Approximate values from a learned model for known or invented materials.

We ran ML-DFT (r2SCAN) on Y$_{6}$Tl$_{2}$Sb (space group P$\bar{6}$2m) and found that its estimated band gap is 0.00 eV. When Pt$_{3}$B (space group I4/mcm) is calculated with ML-DFT (r2SCAN), the plasma frequency is 5.27 eV. When La2ScCuPt (space group P4/mmm) is calculated with ML-DFT (r2SCAN), the plasma frequency is 3.48 eV. When C$_{16}$H$_{12}$CdO$_{5}$ (space group P2/c) (T = 300 K) is calculated with ML-DFT (r2SCAN), the isotopically pure κ$_{ph}$ is 1.60 W/m-K.